# Predictions of a model fitted to DFT for possibly hypothetical materials (not simulated directly)

ML-hybrid DFT (HSE06) predicts that monoclinic AgBiP2O7 (P2_1/c, no. 14) has a reflectance below the gap of 0.081.